Surrogate-model predictions

When Li at an interstitial site adjacent to the S_As substitutional defect in zinc-blende GaAs is calculated with ML-HSE06 (remark: shallow levels aren't counted), the transition level below conduction band (+2/0) is 0.21 eV.